Estimated by a model fitted to DFT

## Fm-3m Au(100) on Cmcm Sr3Sn2O7(100)
estimated r²SCAN+rVV10 results
remark: this method failed a lab check: work of separation
W_sep: 0.82 J/m2

## hexagonal WN(10-10)/hexagonal HfB2(0001) junction
estimated r²SCAN+rVV10 results
W_sep: 4.35 J/m2

## P4/mmm TiAl(101) on R-3m RbTmS2(10-14)
estimated r²SCAN+rVV10 results
remark: this method failed a lab check: work of separation
W_sep: 1.24 J/m2

## orthorhombic Ir2Si(010)/rhombohedral CaCN2(01-12) junction
estimated r²SCAN+rVV10 results
remark: this method failed a lab check: work of separation
W_sep: 1.01 J/m2